ML-r2SCAN+rVV10 gives Mg4CsSbTe3 (space group P-3m1) a bulk modulus B0 of 28 GPa.
ML-r2SCAN+rVV10 gives C4H10CuN2O4 (space group C2/m) an estimated band gap of 1.7 eV.
ML-r²SCAN predicts that SrBa3Si2O8 (space group P-3m1) has an enthalpy of formation of -3.2 eV atom⁻¹.
ML-r²SCAN gives a (01-11)-oriented Sc3B2 surface (space group P-3m1) a workfunction of 3.2 eV.
ML-r2SCAN+rVV10 gives a-Ge19Mn14Te67 (remark: a learned potential made the glass) an energy of formation of 0.0 eV atom⁻¹.
ML-r2SCAN with HSE06 band edges gives ZrCu5 on top of InP(001) (remark: this method failed a lab check) an n-type Schottky barrier of 0.2 eV.
ML-r2SCAN+rVV10 predicts that the M'-GdTaO4(001)/orthorhombic Si2N2O(100) interface (remark: this method failed a lab check) has an ideal work of separation of 3.2 J/m².
ML-HSE06 predicts that the (111) surface of WTe7O24 (space group P-1) (from the bulk band edges) has an ionization energy of 9.1 eV.
ML-PBEsol gives CaMg7Cd8O16 (space group C2/m) a bulk modulus B0 of 148 GPa.
ML-r2SCAN with HSE06's shift predicts that a-Al0.62Zr0.25Y0.08La0.05OxNy (N/(N+O) = 0.46) (remark: a learned potential made the glass; this method failed a lab check) has an estimated band gap energy by the Tauc method of 3.7 eV.
an ML model of a dielectric-dependent hybrid with spin–orbit coupling gives the PbZrxTi1−xO3 (x = 0.75)/BaxPb1−xTiO3 (x = 0.5) heterojunction on SrTiO3(001) (remark: this method failed a lab check) a CBM of the second layer relative to the first layer of -0.6 eV.
ML-r2SCAN+U+rVV10 gives PuCu14W7O38 (space group C2221) an enthalpy of formation of -1.5 eV atom⁻¹.
ML-r²SCAN predicts that Al6GaCuLa2 (space group P4mm) has a bare plasma frequency ωpl of 2.8 eV.
ML-r2SCAN with HSE06 band edges gives a vanadium-on-Zn substitution in defect spinel Ti3Zn2O8 (in the growth that favours it most) (remark: further charges may be stable) a formation energy (EF = Eg/2) of -1.6 eV.
ML-r²SCAN predicts that Pd10ZnAlSc8 (space group P4/mmm) has an estimated band gap of 0.0 eV.
ML-r2SCAN+rVV10 gives TaN-ended Ta2N(11−21) covered by Pt(111) (remark: this method failed a lab check) an ideal work of separation of 5.0 J/m².